1. Cu alloyed with Se (T = 650 K): ML-r2SCAN grain boundary segregation free energy -0.81 eV
2. Ta alloyed with S (T = 850 K): ML-r2SCAN grain boundary segregation free energy -2.30 eV
3. Rh alloyed with C (T = 400 K): ML-r2SCAN grain boundary segregation free energy -0.79 eV
4. Mg in Mo at 850 K: ML-r2SCAN grain boundary segregation free energy -0.49 eV
5. Cu alloyed with Y (T = 700 K): ML-r2SCAN grain boundary segregation free energy -1.42 eV
6. Pt alloyed with Sr (T = 550 K): ML-r2SCAN grain boundary segregation free energy -1.52 eV
7. Ru alloyed with La (T = 650 K): ML-r2SCAN grain boundary segregation free energy -1.60 eV
8. Ru alloyed with P (T = 550 K): ML-r2SCAN grain boundary segregation free energy -1.42 eV
9. Pt alloyed with Ti (T = 600 K): ML-r2SCAN grain boundary segregation free energy 0.02 eV
10. Mn in Ir at 700 K: ML-r2SCAN grain boundary segregation free energy -0.15 eV
11. Sb in Cu at 700 K: ML-r2SCAN grain boundary segregation free energy -0.72 eV
12. Ni alloyed with O (T = 400 K): ML-r2SCAN grain boundary segregation free energy -1.33 eV